| crystal | symmetry | functional | result |
|---|---|---|---|
| Ta7SnRh7 | #185 | ML-r²SCAN, quasi-harmonic to first order | r²SCAN orientation-averaged coefficient of linear thermal expansion at room temperature 7.4 ppm/K |
| HfPd3 | #59 | ML-r²SCAN, quasi-harmonic to first order | r²SCAN orientation-averaged coefficient of linear thermal expansion at room temperature 10.3 ppm/K |
| Ga2Se2S | #12 | ML-r²SCAN | average linear thermal expansion coefficient at room temperature 13.2 ppm/K |
| AlNb4C3 | P63/mmc | ML-r²SCAN | average linear thermal expansion coefficient at room temperature 5.8 ppm/K |
| In7Bi21B4N32 | #161 | ML-r²SCAN, quasi-harmonic to first order | r²SCAN orientation-averaged coefficient of linear thermal expansion at room temperature 8.3 ppm/K |
| Cd3Cr6O11 | P-3m1 | ML-r²SCAN | average linear thermal expansion coefficient at room temperature 5.4 ppm/K |
| CaRh2Zn2 | #139 | ML-r²SCAN | average linear thermal expansion coefficient at room temperature 12.1 ppm/K |
| BaCa7Te8O32 | #81 | ML-r²SCAN, quasi-harmonic to first order | r²SCAN orientation-averaged coefficient of linear thermal expansion at room temperature 11.0 ppm/K |
| Mg9Zr7Mo6C9N8O6 | P63/mmc | ML-r²SCAN, quasi-harmonic to first order | r²SCAN orientation-averaged coefficient of linear thermal expansion at room temperature 6.3 ppm/K |
| CaSnO3 | Pm-3m | ML-r²SCAN, quasi-harmonic to first order | r²SCAN orientation-averaged coefficient of linear thermal expansion at room temperature 10.6 ppm/K |
| Ag14AuSn | Amm2 | ML-r²SCAN | average linear thermal expansion coefficient at room temperature 20.7 ppm/K |
| LaSbO4 | #14 | ML-r²SCAN | average linear thermal expansion coefficient at room temperature 5.5 ppm/K |
| Zr6Nb2B3C | #134 | ML-r²SCAN | average linear thermal expansion coefficient at room temperature 6.2 ppm/K |
| Bi3YO6 | #148 | ML-r²SCAN, quasi-harmonic to first order | r²SCAN orientation-averaged coefficient of linear thermal expansion at room temperature 7.6 ppm/K |
| BaSrTi2O6 | #8 | ML-r²SCAN, quasi-harmonic to first order | r²SCAN orientation-averaged coefficient of linear thermal expansion at room temperature 10.6 ppm/K |
| CoAlO3 | #167 | ML-r²SCAN, quasi-harmonic to first order | r²SCAN orientation-averaged coefficient of linear thermal expansion at room temperature 5.2 ppm/K |
| Ti2AlC | #129 | ML-r²SCAN, quasi-harmonic to first order | r²SCAN orientation-averaged coefficient of linear thermal expansion at room temperature 7.3 ppm/K |
| La8RuAu2C | #2 | ML-r²SCAN | average linear thermal expansion coefficient at room temperature 9.6 ppm/K |
| ScTa6N9 | #194 | ML-r²SCAN | average linear thermal expansion coefficient at room temperature 6.3 ppm/K |
| In2GaN3 | #36 | ML-r²SCAN, quasi-harmonic to first order | r²SCAN orientation-averaged coefficient of linear thermal expansion at room temperature 4.1 ppm/K |
| AlSi6P | #160 | ML-r²SCAN+rVV10, quasi-harmonic to first order | r²SCAN orientation-averaged coefficient of linear thermal expansion at room temperature 2.9 ppm/K |
| ZnZrN2 | Pna21 | ML-r²SCAN | average linear thermal expansion coefficient at room temperature 4.3 ppm/K |
| Ba3SbTe | #156 | ML-r²SCAN+rVV10 | average linear thermal expansion coefficient at room temperature 14.9 ppm/K |
| La2CoGa6 | #225 | ML-r²SCAN, quasi-harmonic to first order | r²SCAN orientation-averaged coefficient of linear thermal expansion at room temperature 15.2 ppm/K |